Output of a DFT surrogate for known or invented materials (not first-principles results).

When Y4CoSc3W4O24 (Cc) is calculated with ML-G0W0 with spin-orbit coupling, the estimated band gap is 3.2 eV.
When Ca4Er6O13 (calcium erbium oxide) (Cc) is calculated with ML-HSE06, on the structure from r2SCAN+U, the high-frequency relative permittivity is 3.6.